{"compound": "HfPt3", "space_group": "Pmmn", "system": "(001) surface", "method": "ML-DFT (r2SCAN)", "scalar surface stress ½ Tr f (positive if tensile) [N/m]": 2.67}
{"compound": "MoN2", "space_group": "P6_3/mmc, No. 194", "system": "(10-12) surface plane", "method": "ML-DFT (r2SCAN)", "scalar surface stress ½ Tr f (positive if tensile) [N/m]": 2.72}
{"compound": "CuP2", "space_group": "C2/c, No. 15", "system": "(001) surface plane", "method": "ML-DFT (r2SCAN)", "scalar surface stress ½ Tr f (positive if tensile) [N/m]": 1.38}
{"compound": "Ba3Sr3W4O18", "space_group": "P-1, No. 2", "system": "(110) surface plane", "method": "ML-DFT (r2SCAN)", "scalar surface stress ½ Tr f (positive if tensile) [N/m]": 0.43}
{"compound": "Ti2S3", "space_group": "Immm, No. 71", "system": "(010) surface plane", "method": "ML-r2SCAN+U", "scalar surface stress ½ Tr f (positive if tensile) [N/m]": 1.22}
{"compound": "SrCuSn", "space_group": "P6_3/mmc, No. 194", "system": "(10-10) surface plane", "method": "ML-DFT (r2SCAN)", "scalar surface stress ½ Tr f (positive if tensile) [N/m]": -0.10}
{"compound": "Fr2AgPuBr6", "space_group": "Fm-3m", "system": "(331) surface", "method": "ML-r2SCAN+rVV10", "scalar surface stress ½ Tr f (positive if tensile) [N/m]": 0.08}
{"compound": "VAsO4F", "space_group": "Pmmn, No. 59", "system": "(001) surface plane", "method": "ML-r2SCAN+U+rVV10", "scalar surface stress ½ Tr f (positive if tensile) [N/m]": 0.36}
{"compound": "GaZn7", "space_group": "Fm-3m, No. 225", "system": "(100) surface plane", "method": "ML-DFT (r2SCAN)", "scalar surface stress ½ Tr f (positive if tensile) [N/m]": 1.62}
{"compound": "VNi", "space_group": "Pm-3m, No. 221", "system": "(110) surface plane", "method": "ML-DFT (r2SCAN)", "scalar surface stress ½ Tr f (positive if tensile) [N/m]": 2.54}
{"compound": "YNi2Sb4", "space_group": "Cmcm", "system": "(100) surface", "method": "ML-r2SCAN+rVV10", "scalar surface stress ½ Tr f (positive if tensile) [N/m]": 1.09}
{"compound": "HgZnTe2", "space_group": "P-4m2, No. 115", "system": "(112) surface plane", "method": "ML-r2SCAN+rVV10", "scalar surface stress ½ Tr f (positive if tensile) [N/m]": 0.34}
{"compound": "HfTi2C3", "space_group": "Immm, No. 71", "system": "(010) surface plane", "method": "ML-DFT (r2SCAN)", "scalar surface stress ½ Tr f (positive if tensile) [N/m]": 3.14}
{"compound": "Ba3ScAlTeO5", "space_group": "Pca2_1, No. 29", "system": "(010) surface plane", "method": "ML-DFT (r2SCAN)", "scalar surface stress ½ Tr f (positive if tensile) [N/m]": 0.29}
{"compound": "half-Heusler ZrPtSn", "system": "(100) surface plane", "method": "ML-DFT (r2SCAN)", "scalar surface stress ½ Tr f (positive if tensile) [N/m]": 1.42}
{"compound": "Sr2Ge3O8", "space_group": "C2/m, No. 12", "system": "(100) surface plane", "method": "ML-DFT (r2SCAN)", "scalar surface stress ½ Tr f (positive if tensile) [N/m]": -0.19}
{"compound": "NaTbZnSe3", "space_group": "Cmcm, No. 63", "system": "(100) surface plane", "method": "ML-r2SCAN+rVV10", "scalar surface stress ½ Tr f (positive if tensile) [N/m]": 0.10}
{"compound": "Nd2B2C2TeSe", "space_group": "Aea2", "system": "(010) surface", "method": "ML-r2SCAN+rVV10", "scalar surface stress ½ Tr f (positive if tensile) [N/m]": 0.58}
{"compound": "Ca3Ga4O9", "space_group": "P-1, No. 2", "system": "(001) surface plane", "method": "ML-DFT (r2SCAN)", "scalar surface stress ½ Tr f (positive if tensile) [N/m]": -0.08}
{"compound": "Li2CdGeSe4", "space_group": "I-42m, No. 121", "system": "(101) surface plane", "method": "ML-r2SCAN+rVV10", "scalar surface stress ½ Tr f (positive if tensile) [N/m]": 0.06}
{"compound": "MnFe6Ge", "space_group": "P4/mmm, No. 123", "system": "(101) surface plane", "method": "ML-DFT (r2SCAN)", "scalar surface stress ½ Tr f (positive if tensile) [N/m]": 1.41}
{"compound": "Cu5N2", "space_group": "Ibam, No. 72", "system": "(010) surface plane", "method": "ML-DFT (r2SCAN)", "scalar surface stress ½ Tr f (positive if tensile) [N/m]": 1.07}
{"compound": "Sr(BF4)2", "space_group": "C2/m", "system": "(11-1) surface", "method": "ML-DFT (r2SCAN)", "scalar surface stress ½ Tr f (positive if tensile) [N/m]": 0.47}
{"compound": "TaScO2", "space_group": "R-3m, No. 166", "system": "(01-15) surface plane", "method": "ML-DFT (r2SCAN)", "scalar surface stress ½ Tr f (positive if tensile) [N/m]": 1.83}